Predictions of a model fitted to DFT for materials that may not exist.

ML-r2SCAN+rVV10 with HSE06 band edges gives Fm-3m CaTe(100) on Ia-3 Sc2O3(110) a VBO (film − the substrate) of 3.1 eV.

ML-r2SCAN+rVV10 with HSE06 band edges gives rock-salt MgO (100)/tetragonal BaHfN2 (001), fit 2 a VBO (film − the substrate) of -2.4 eV.